## Al2V3SiO8 in Amm2
ML-r2SCAN+U results
density-of-states mass of conduction electrons: 1.25 mₑ